These calculated values have been blurred a little, so none is exact

Task: estimate the approximate HSE06 result for the first-neighbour pair formed by a single Se atom replacing Si and In on the Si sublattice in silicon.
Answer: binding energy for E_F pinned at the conduction band's bottom 0.95 eV

Q: What does approximate HSE06 give for the Ca_Zr-Sr_Zr pair in monoclinic ZrO2 in P21/c (remark: the host may rearrange around Ca_Zr–Sr_Zr(+1); a lower state of Ca_Zr–Sr_Zr(+1) may be missing; the host may rearrange around Ca_Zr–Sr_Zr(0))?
A: The ε(+1/0) referenced to the valence band edge is 0.78 eV.

Task: estimate the approximate HSE06 result for Sn on Ga's site next to Zn on Ga's site in β-Ga2O3.
Answer: binding energy (positive if they attract) (Sn_Ga(+1) + Zn_Ga(-1) → Sn_Ga–Zn_Ga(0)) 0.23 eV

Task: estimate the approximate HSE06 result for the 1NN complex of interstitial H with one Mg atom in place of a host C atom in diamond (remark: at or just beyond a band edge in HSE06).
Answer: +2/+1 charge-state transition energy above the VBM 0.01 eV

Task: estimate the approximate HSE06 result for a single H interstitial as a nearest neighbour of substitutional Sn on the Ga site in crystalline InGaZnO4, with Ga and Zn ordered in rows.
Answer: +2/0 level relative to the VBM 2.79 eV

Q: What does approximate HSE06 give for one O atom in an interstitial position as a nearest neighbour of Sn occupying one In site in c-In2O3?
A: The transition level above valence band (+2/+1) is 0.28 eV.

Task: estimate the approximate HSE06 result for the Al_Ti-V_Sr pair in tetragonal SrTiO3 (remark: sensitive to the host's soft mode; the perfect host can distort, which the reference lacks; the host may rearrange around Al_Ti–v_Sr(0); the host may rearrange around v_Sr(0)).
Answer: neutral complex dissociation energy 0.48 eV

Q: What does approximate HSE06 give for oxygen replacing a nitrogen atom in wurtzite AlN in P63mc?
A: The transition level above valence band (+1/-1) is 4.78 eV.

Q: What does approximate HSE06 give for N on the O site next to a H atom at an interstitial site in monoclinic HfO2?
A: The pair binding energy at total charge +2 is 0.37 eV.

Q: What does approximate HSE06 give for a nearest-neighbor pair of a hydrogen atom at an interstitial site and a hydrogen interstitial in α-quartz GeO2 in P3121?
A: The pair binding energy for a Fermi level at the host's own trapped hole's level is -0.6 eV.

Task: estimate the approximate HSE06 result for oxygen replacing a carbon atom beside nitrogen on the carbon site in 3C-SiC in F-43m.
Answer: thermodynamic charge transition level (+3/+2) from the valence band 1.33 eV

Task: estimate the approximate HSE06 result for B on Ga's site next to Ca on Ga's site in wurtzite GaN.
Answer: binding energy in the neutral charge state 1.51 eV

Q: What does approximate HSE06 give for Ga at a site normally held by Sn in the first coordination shell of Ta on the Sn sublattice in rutile SnO2?
A: The ε(+1/0) measured down from the conduction band edge is 2.03 eV.

Q: What does approximate HSE06 give for a nearest-neighbor pair of interstitial hydrogen and chlorine on the oxygen site in α-Al2O3 (remark: at or just beyond a band edge in HSE06)?
A: The transition level above valence band (0/-2) is 8.24 eV.

Q: What does approximate r2SCAN give for Hf_Ga bound to a nearest-neighbour Ga vacancy in the -2 charge state in GaAs (zinc-blende)?
A: The migration barrier (in all three dimensions) is 1.94 eV.

Task: estimate the approximate HSE06 result for the +2 state of interstitially diffusing Mg in Si3N4 in P63/m (β-phase).
Answer: energy barrier for diffusion (excluding formation) (along [0 0 1]) 0.37 eV

Task: estimate the approximate r2SCAN result for In substituting Ag and migrating via a Ag vacancy in Ag in Fm-3m (fcc).
Answer: energy barrier for diffusion (excluding formation) (in all three dimensions) 1.1 eV

Q: What does approximate HSE06 give for an Y_Hf substitution beside Al replacing a Si atom in hafnon, HfSiO4?
A: The neutral complex dissociation energy is 0.47 eV.

Q: What does approximate HSE06 give for a complex of substitutional Be on the Al sublattice and a V_Al vacancy in cubic AlAs (remark: Be_Al–v_Al can rearrange into a lower defect; v_Al can rearrange into a lower defect)?
A: The complex binding energy for total charge -3 is -0.33 eV.

Q: What does approximate HSE06 give for the Na-on-Mg substitution and substitutional Na on the Mg site on neighbouring sites in rock-salt MgO?
A: The binding energy when E_F lies at the valence band's top is 0.81 eV.

Task: estimate the approximate r2SCAN result for N in interstitial configuration carrying total charge -1 in ZnTe (zinc-blende) (remark: The final single points moved r2SCAN's barrier by +0.13 eV, so it depends on the k-points, or on which electronic state a run finds).
Answer: hopping barrier for long-range diffusion (in all three dimensions) 0.59 eV

Q: What does approximate r2SCAN give for B interstitial in the +1 charge state in Cu2O (cuprite) (remark: The r2SCAN search in the smaller supercell gave a path whose top lies 0.4 eV above this path's highest saddle in that same cell; At the lowest form or the saddle a carrier is only weakly bound, and spreads over much of the supercell; The lowest form's or the saddle's largest moves, in the smaller cell and then in HSE06, add up to over 0.8 Å, so HSE06's value is less sure)?
A: The diffusion barrier (in all three dimensions) is 0.92 eV.

Task: estimate the approximate r2SCAN result for the interstitial Ni atom, q = 0 in BN (zinc-blende).
Answer: diffusion barrier (in all three dimensions) 0.99 eV

Task: estimate the approximate HSE06 result for a complex of N at an O site and a La vacancy in hexagonal La2O3 in P-3m1.
Answer: binding energy when E_F lies at the conduction band's bottom -0.55 eV